Machine-learning estimates for known or invented materials (not calculations).

ML-r2SCAN+rVV10 predicts that the (21-30) surface of Ge2Ru3PtSe4S8 (P3) has an IP of 5.4 eV.